# Properties predicted by machine learning for possibly hypothetical materials

ML-r²SCAN+rVV10 run on orthorhombic CaIBr (Pnma) finished: isochoric specific heat at 298 K = 0.294 J/(g K)
ML-r²SCAN run on rhombohedral Ca3GdAlO6 (R-3c) finished: isochoric specific heat at 298 K = 0.544 J/(g K)
ML-r²SCAN run on orthorhombic CaEr2O4 (Pnma) finished: isochoric specific heat at 298 K = 0.330 J/(g K)
ML-r²SCAN run on orthorhombic Sr2YAlTe5 (Pmm2) finished: isochoric specific heat at 298 K = 0.234 J/(g K)
ML-r²SCAN run on BiAl2RuO8 (P42/m) finished: isochoric specific heat at 298 K = 0.427 J/(g K)
ML-r²SCAN+U run on SrCrO2 (R-3m) finished: isochoric specific heat at 298 K = 0.485 J/(g K)
ML-r²SCAN+rVV10 run on RbK2AlP2 (Ibam) finished: isochoric specific heat at 298 K = 0.551 J/(g K)
ML-r²SCAN run on orthorhombic YF3 (Pnma) finished: isochoric specific heat at 298 K = 0.580 J/(g K)